Estimates, from a fitted model

Columns: ML-estimated band-gap energy [eV]; ML-estimated formation enthalpy per atom [eV/atom]; ML-estimated rigidity [GPa]
Sr2Nb0.06Ta0.94InO6 is 3.94 -3.01 76
LiH2I3O9 is 4.15 -0.73 17.1
In8S8.17Te6.83 is 1.34 -0.49 15.9
Br3CuK is 1.83 -1.12 6.8
P0.25As0.75PbSe3 is 1.34 -0.28 12.3
Sb2Se2.41S0.59 is 1.19 -0.26 15.0
InBiS3 is 1.39 -0.52 21.2
Cd4Ga4HfSe12 [P-42_1c] is 2.19 -0.82 18.1
SrSm6ZrCu3O15 is 2.28 -3.04 69
Co1.3Nd0.7Se3 is 0.43 -0.97 36.4
Na0.25H0.75MnC3N3 is 3.02 0.03 14.3
Mg0.8Ba0.2O is 5.62 -3.02 76
La2GeAsO6 is 3.86 -2.78 52
Cd3O8Rb2Sn2 is 2.84 -1.66 34.5
NaLaO2 is 5.24 -2.96 43.3
Cs2SnBr0.1Cl5.9 is 4.56 -1.80 5.4
AgBr6InRb2 is 2.41 -1.35 9.4
K6Fe2Hg3Sb12S26 is 1.51 -0.56 12.0
Mn0.1Zn0.9SiN2 is 4.02 -1.01 112
CaTiSe0.47S2.53 is 0.68 -1.78 29.5
EuAg2GeSe4 is 1.76 -0.79 15.2
HfSeO is 2.48 -2.68 56
GdAl2BiO6 is 4.07 -2.96 95
CsTe2Cl5 is 2.51 -1.04 7.1
Sm(InS2)3 is 1.11 -1.15 29.2
In4S7Sr5Te4 is 2.12 -1.46 17.3
V0.04Nb1.96Tl4S11 is 1.73 -0.56 10.6
Rb2SrSnS4 is 3.18 -1.44 12.2
ErBr0.6Cl2.4 is 5.76 -2.51 9.9
CeErSe3 is 1.11 -2.13 31.5
Ge2.85Bi2Te6Sn0.15 is 0.28 -0.24 20.1
Te0.18Si0.2Se0.82Pb0.8 is 0.70 -0.44 17.1